Surrogate-model predictions

aluminum nitride (AlN), scandium replacing aluminum next to tantalum replacing aluminum by estimated HSE06 → pair binding energy (Sc_{Al}^0 + Ta_{Al}^- ⇌ (Sc_{Al}–Ta_{Al})^-, energy cost of separating the pair) 0.65 eV
wurtzite GaN in P63mc, O on N's site next to Zr on Ga's site by ML-estimated HSE06 → pair binding energy (O_{N}^+ + Zr_{Ga}^+ ⇌ (O_{N}–Zr_{Ga})^2+, energy cost of separating the pair) -0.49 eV
cubic scandia in Ia-3, #206, selenium replacing oxygen next to tantalum replacing scandium by surrogate HSE06 → pair binding energy (Se_{O}^0 + Ta_{Sc}^2+ ⇌ (Se_{O}–Ta_{Sc})^2+, energy cost of separating the pair) 0.33 eV
stannic oxide (SnO2) in P42/mnm, #136, migration of the tellurium interstitial, rutile, +6 charge state by surrogate r²SCAN → migration barrier 1.96 eV